Compound & Symmetry & Case & Method & Remark & Result \\
\hline
orthorhombic K$_{2}$TiSeS$_{2}$ & Cmcm & S-on-Se antisite, growth conditions giving the lowest defect formation energy & ML-r2SCAN+rVV10 with HSE06 band edges & further charges may be stable & defect formation energy at mid-gap 0.0 eV \\
cubic gallium antimonide (GaSb) & F-43m & Cd incorporated on the Ga sublattice & an ML model of the study of a defect (r2SCAN, against HSE06's band edges) & further charges may be stable & formation energy of the defect with the Fermi level at mid-gap, under growth conditions that favour it 0.1 eV \\
TiAs2O7 & C2/c & Te on As's site, in the growth that favours it most & ML-r2SCAN with HSE06 band edges & further charges may be stable & defect formation energy at mid-gap 0.7 eV \\
SnVO3·H2O & Pnma & interstitial Sn, in the growth that favours it most & ML-r2SCAN+rVV10 with HSE06 band edges & further charges may be stable & defect formation energy at mid-gap 4.0 eV \\
hexagonal zinc telluride (ZnTe) & P6$_{4}$22 & Ag at an interstitial site & an ML model of the study of a defect (r2SCAN+rVV10, against HSE06's band edges) & further charges may be stable & formation energy of the defect with the Fermi level at mid-gap, under growth conditions that favour it 1.0 eV \\
trigonal K$_{2}$Cr$_{2}$HAsO$_{10}$ & P3$_{2}$ & Fe incorporated on the K sublattice, growth conditions giving the lowest defect formation energy & ML-r2SCAN with HSE06 band edges & further charges may be stable & defect formation energy at mid-gap 2.0 eV \\
orthorhombic yttrium gallium oxide (Y$_{3}$GaO$_{6}$) & Cmc2$_{1}$ & interstitial O, growth conditions giving the lowest defect formation energy & ML-r2SCAN with HSE06 band edges & further charges may be stable & defect formation energy at mid-gap 1.7 eV \\
monoclinic Rb$_{2}$Li$_{2}$Mg$_{5}$ZnO$_{8}$ & C2/m & Mg vacancy defect, growth conditions giving the lowest defect formation energy & ML-r2SCAN with HSE06 band edges & further charges may be stable & defect formation energy at mid-gap 0.8 eV \\